Estimates, from a fitted model

For each compound: ML-estimated band-gap energy [eV]; ML-estimated high-frequency permittivity; ML-estimated heat of formation [eV atom⁻¹]
AgNa₂O₂ = 1.42 4.29 -1.06
AuTa₂PS₁₀ = 1.59 6.6 -0.58
ZnGa₂Se₃.₂S₀.₈ = 2.68 6.2 -0.85
Ag2PbSe3 = 0.50 13.7 -0.21
Al₂Dy₂CaO₇ = 6.34 3.74 -3.68
LiZnP₀.₉₆As₀.₀₄ = 2.05 8.4 -0.67
Mo₀.₉₂La₀.₀₈S₂ = 1.48 12.6 -0.98
CdCaGeSe₄ = 2.32 6.2 -0.97
Ca₃SbBr₃ = 2.77 4.58 -1.95
YCsGeS₄ = 3.26 4.65 -1.51
TeReMnO6 = 2.84 4.36 -1.61
NiGa₀.₃₃Al₀.₆₇Se₂ = 1.05 9.4 -0.70
In₀.₆₇Ga₀.₃₃As = 0.61 11.9 -0.32
Al8As2S15 = 3.04 5.0 -1.05
AsSeF = 2.36 5.7 -0.97
Bi₃Ba₄AgO₁₂ = 1.45 5.5 -1.87